Surrogate-model predictions

| crystal | symmetry | system | functional | remark | result |
|---|---|---|---|---|---|
| monoclinic ZrO2 | P21/c | Hf-on-Zr substitution and Ba substituting for Zr side by side | ML-HSE06 | shallow levels aren't counted | energy of the +2/+1 transition below the conduction band bottom 4.93 eV |
| α-Al2O3 | - | 1NN complex of a vacancy left by a missing O atom with As occupying one O site | ML-estimated HSE06 | shallow levels aren't counted | +1/0 thermodynamic level below the CBM 3.81 eV |
| 2H-WSe2 | - | Ga on W's site next to a vacancy of Se | surrogate HSE06 | shallow levels aren't counted | transition level below conduction band (-2/-3) 0.24 eV |
| rhombohedral LaAlO3 | - | zinc on the aluminum site paired with zinc on the lanthanum site | estimated HSE06 | shallow levels aren't counted | ε(+1/0) measured down from the conduction band edge 4.88 eV |
| fluorite CeO2 | - | Zr at a site normally held by Ce next to substitutional C on the Ce site | ML-estimated HSE06 | shallow levels aren't counted | charge transition level (-2/-4) below the conduction band minimum 0.15 eV |
| zinc-blende SiGe | - | Cd_Si-Sn_Ge pair, an ordered alloy | surrogate HSE06 | shallow levels aren't counted | E_C − ε(-1/-2) 0.42 eV |
| Hf0.5Zr0.5O2 in hafnia's polar orthorhombic form, with Hf and Zr in alternate (001) planes | - | vacancy on the oxygen site beside boron replacing a hafnium atom | estimated HSE06 | shallow levels aren't counted | energy of the +2/+1 transition below the conduction band bottom 4.77 eV |
| wurtzite AlN | - | Fe on Al's site next to interstitial Cr | ML-estimated HSE06 | shallow levels aren't counted | CBM-referenced depth of ε(0/-1) 1.18 eV |
| rutile SnO2 | - | nearest-neighbor pair of Ta replacing a Sn atom and a Si_Sn substitution | estimated HSE06 | shallow levels aren't counted | transition level below conduction band (+2/+1) 2.63 eV |
| diamond | - | complex of interstitial fluorine and an extra, interstitial nitrogen atom | ML-estimated HSE06 | shallow levels aren't counted | -1/-2 level below the conduction band minimum 1 eV |
| β-Ga2O3 | - | Te substituting for O beside Sr at a Ga site | estimated HSE06 | shallow levels aren't counted | ε(+3/+1) measured down from the conduction band edge 2.83 eV |
| wurtzite GaN | - | single Na interstitial paired with C substituting for N at nearest-neighbour distance | ML-predicted HSE06 | shallow levels aren't counted | CBM-referenced depth of ε(+1/0) 2.87 eV |